Learned estimates of DFT results for materials that may not exist (not calculations)

With ML-DFT (r2SCAN), we obtain for K₂ThF₆ [P6̄2m] a low-frequency dielectric constant of 8.1. With ML-DFT (r2SCAN), we obtain for CsLaO₂ [R3̄m] a low-frequency dielectric constant of 24.1. With ML-HSEsol, we obtain for Be2ZnSnS5 [Cc] a low-frequency dielectric constant of 8.8. With ML-r2SCAN and r2SCAN+rVV10, we obtain for LiBaCl₃ [Pnma] a low-frequency dielectric constant of 10.1. With ML-r2SCANh, we obtain for Ra₄Ti₅Si₄O₂₂ [C2/m] a low-frequency dielectric constant of 21.8. Calculations on Ni₃CrMo₂O₁₂ [P1̄] with ML-DFT (r2SCAN) yield a low-frequency dielectric constant of 9.0. Calculations on Ge₃As₄ [P4̄3m] with ML-DFT (r2SCAN) yield a low-frequency dielectric constant of 17.9. Calculations on scheelite-type RbReO₄ with ML-DFT (r2SCAN) yield a low-frequency dielectric constant of 4.95. Calculations on YInTe₃ [Ama2] with ML-DFT (r2SCAN) yield a low-frequency dielectric constant of 11.9. Calculations on Ca[B(OH)₄]Cl [P4/n] with ML-r2SCAN and HSE06 yield a low-frequency dielectric constant of 7.1. Calculations on K₂LiScF₆ [Fm3̄m] with ML-DFT (r2SCAN) yield a low-frequency dielectric constant of 8.9. With ML-DFT (r2SCAN), we obtain for InRe₃N₆ [P3₁] a low-frequency dielectric constant of 22.7. With ML-r2SCAN and HSE06, we obtain for NaY(CN₂)₂ [Pbcn] a low-frequency dielectric constant of 8.7. Calculations on MoO(SO₄) [P4/n] with ML-r2SCAN and HSE06 yield a low-frequency dielectric constant of 8.4. With ML-r2SCAN and r2SCAN+rVV10, we obtain for C6H12Cl2CaSe2 [Cmc21] a low-frequency dielectric constant of 4.38. With ML-r2SCAN and HSE06, we obtain for MnIn₂Se₂Te₂ [C2] a low-frequency dielectric constant of 10.0.